Machine-learning estimates, not calculations

{"compound": "Zr3Te(100) (I-4)/TiAl(110) (P4/mmm) interface", "method": "ML-r2SCAN+rVV10", "work of separation [J/m²]": 2.74}
{"compound": "W2B(101) (I4/mcm)/Hf3Te2(001) (I4/mmm) interface", "method": "ML-r2SCAN+rVV10", "work of separation [J/m²]": 1.38}
{"compound": "NiAs(10-10) (P63/mmc)/PtS(101) (P42/mmc) interface", "method": "ML-r2SCAN+rVV10", "remark": "this method failed a lab check: work of separation", "work of separation [J/m²]": 1.2}
{"compound": "C(100) (Fd-3m)/Lu2Si2O7(110) (C2/m) interface", "method": "ML-r2SCAN+rVV10", "work of separation [J/m²]": 1.19}